Surrogate-model predictions for materials that may not exist:

ML-DFT (r2SCAN) gives LuB2 on β-Ga2O3(100) an interfacial energy of -3.12 J/m².

ML-DFT (r2SCAN) gives PdPb2 on GaN(10-10) an interfacial energy of 1.57 J/m².

ML-DFT (r2SCAN) gives a MgAu/ZnO(0001) stack an interfacial energy of -2.05 J/m².

ML-DFT (r2SCAN) gives a ZrBi/3C-SiC(100) stack an interfacial energy of 1.72 J/m².

ML-DFT (r2SCAN) predicts that a Ni2P/InAlAs2(110) stack has an interfacial energy of 0.89 J/m².

ML-DFT (r2SCAN) gives Ti2Ga3 on β-Ga2O3(001) an interfacial energy of 0.12 J/m².

ML-DFT (r2SCAN) gives a TaIr3/AlGaAs2(001) stack an interfacial energy of 1.25 J/m².

ML-DFT (r2SCAN) predicts that a Nb6C5/3C-SiC(110) stack has an interfacial energy of 2.62 J/m².

ML-DFT (r2SCAN) predicts that Ni3Si on F-terminated diamond(001) has an interfacial energy of -2.10 J/m².

ML-DFT (r2SCAN) predicts that an ErPt2/Ge(110) stack has an interfacial energy of 0.36 J/m².

ML-DFT (r2SCAN) predicts that a Nb3Te/InGaAs2(110) stack has an interfacial energy of 0.50 J/m².

ML-DFT (r2SCAN) gives a Ta2AlC/GaAs(110) stack an interfacial energy of 0.65 J/m².

ML-DFT (r2SCAN) gives a TaCr2/Ge(100) stack an interfacial energy of 1.02 J/m².

ML-DFT (r2SCAN) gives PdSn on 6H-SiC(0001) an interfacial energy of 1.67 J/m².

ML-DFT (r2SCAN) predicts that a Sc3Si5/Ge(110) stack has an interfacial energy of 0.25 J/m².

ML-DFT (r2SCAN) gives Ta3Au on ZnO(000-1) an interfacial energy of -1.61 J/m².